Rough figures, taken from calculations and perturbed at random

monoclinic HfO2, F substituting for O directly beside one N atom in place of a host O atom by approximate HSE06 (remark: at or just beyond a band edge in HSE06) -> energy of the -1/-2 transition above the valence band top 5.49 eV
HfZrO4 (Pc), nearest-neighbour configuration of an empty O lattice site and the V_Hf defect, an ordered alloy by approximate HSE06 -> thermodynamic charge transition level (-2/-3) from the valence band 4.53 eV
h-BN (P63/mmc), Al substituting for B next to a C atom occupying a N site by approximate HSE06 -> 0/-1 charge-state transition energy above the VBM 2.54 eV
wurtzite GaN, In substituting for Ga with the Mn_Ga substitutional defect as its nearest neighbour by approximate HSE06 -> thermodynamic 0/-1 level above the valence band 1.51 eV
monoclinic ZrO2, Al substituting for Zr next to Ga replacing a Zr atom by approximate HSE06 (remark: the host may rearrange around Al_Zr–Ga_Zr(+2); the host may rearrange around Al_Zr–Ga_Zr(+1)) -> E(+2/+1) − E_VBM 0.03 eV